Machine-learning estimates, not calculations

4H-SiC, defect pair of a substitutional vanadium impurity at the carbon site and a substitutional vanadium impurity at the silicon site by ML-estimated HSE => binding energy (positive if they attract) (vanadium_C(+1) + vanadium_Si(0) → vanadium_C–vanadium_Si(+1)) 1.04 eV
monoclinic ZrO2, defect pair of a substitutional gallium impurity at the oxygen site and a substitutional rhenium impurity at the zirconium site by surrogate HSE (remark: shallow levels aren't counted) => transition level above valence band (+8/+6) 1.55 eV
wurtzite GaN (space group P6_3mc, no. 186), defect pair of a substitutional sulfur impurity at the nitrogen site and iron in an interstitial position by estimated HSE => binding energy (positive if they attract) (Fermi level at the valence band's top) -1.45 eV
monoclinic HfO2 (space group P21/c), Ag on Hf's site next to Sc on Hf's site by ML-HSE (remark: shallow levels aren't counted) => transition level below conduction band (-2/-3) 3.65 eV